Estimated by a model fitted to DFT

## monoclinic ZrO2, Al replacing a Zr atom paired with substitutional S on the O sublattice
ML-estimated HSE06 results
binding energy for E_F pinned at the host's own trapped hole's level: 3.16 eV

## 3C-SiC, W_C-Zn_C pair
ML-estimated HSE06 results
remark: shallow levels aren't counted
transition level above valence band (+2/+1): 0.46 eV

## ZB InP, Cl occupying one P site directly beside a single P atom replacing In
estimated HSE06 results
binding energy for E_F pinned at the conduction band's bottom: 1.53 eV

## crystalline InGaZnO4, with Ga and Zn ordered in rows, 1NN complex of the Li interstitial with the P-on-Ga substitution
estimated HSE06 results
charge-conserving binding energy for P_Ga(0) + Li_i(+1) → P_Ga–Li_i(+1): 0.29 eV

## GaAs, Pd on interstitial sites in the +1 charge state, zinc-blende
ML-HSE06 results
energy barrier for diffusion (excluding formation): 0.28 eV

## theta-Al2O3, Cu_Al substitutional defect next to a single Sn atom replacing Al
ML-predicted HSE06 results
remark: shallow levels aren't counted
location of ε(-1/-3) above the valence band edge: 5.98 eV

## zinc-blende ZnSe, Ga_Zn-Nb_Zn complex
ML-predicted HSE06 results
remark: shallow levels aren't counted
+1/0 level relative to the VBM: 2 eV

## wurtzite BeO (P63mc), complex of Fe in place of one Be atom and a Se_O substitution
ML-HSE06 results
binding energy (positive if they attract) (Fe_Be(-1) + Se_O(0) → Fe_Be–Se_O(-1)): 0.99 eV

## periclase (MgO), nearest-neighbour configuration of Te at a site normally held by O and one Li atom in place of a host Mg atom
ML-HSE06 results
neutral complex dissociation energy: 2.51 eV

## wurtzite GaN, vacancy of N next to interstitial O
ML-estimated HSE06 results
E_B (neutral): 2.75 eV

## C54 TiSi2, vacancy-assisted Sn on Si sites (with V_Si)
ML-estimated r2SCAN results
migration enthalpy: 1.09 eV

## Hf0.5Zr0.5O2 in hafnia's polar orthorhombic form, with Hf and Zr in alternate (001) planes, Si atom at an interstitial site, q = -2
ML-predicted r2SCAN results
migration barrier: 0.96 eV

## rutile SnO2, Ti on Sn's site next to Zr on Sn's site
ML-predicted HSE06 results
neutral binding energy: 0.14 eV

## C (Fd-3m), nearest-neighbour pair of one As atom in place of a host C atom and Co substituting for C
estimated HSE06 results
fixed-charge binding energy for As_C(+1) + Co_C(-1) → As_C–Co_C(0): 1.31 eV

## HfO2 (Pca21), single Fe atom replacing Hf immediately neighbouring a single Sr atom replacing Hf
ML-HSE06 results
remark: shallow levels aren't counted
thermodynamic 0/-1 level above the valence band: 1.28 eV

## alpha-quartz SiO2, C substituting for O paired with the Lu_Si substitutional defect at nearest-neighbour distance
ML-HSE06 results
remark: shallow levels aren't counted
-2/-3 charge-state transition energy above the VBM: 6.1 eV